At the ML-r2SCAN meta-GGA level, Li3In5As2P4 [R3m] shows a vib. free energy (50 K) of 36.4 meV atom⁻¹.

According to ML-r2SCAN meta-GGA, Ni7HgS8 [I-4c2] has a vib. free energy (50 K) of 42.0 meV atom⁻¹.

At the ML-r2SCAN meta-GGA level, Fr3TaF8 [P63mc] shows a vib. free energy (50 K) of 38.3 meV atom⁻¹.

At the ML-r2SCAN+rVV10 level, CrGa7H7C4O2F5 [C2] shows a vib. free energy (50 K) of 129.4 meV atom⁻¹.